Rough figures, taken from calculations and perturbed at random

We ran approximate HSE06 on substitutional Sr on the Hf sublattice beside N substituting for O in polar orthorhombic HfO2 and found that its position of the 0/-1 level above the VBM is 2.02 eV.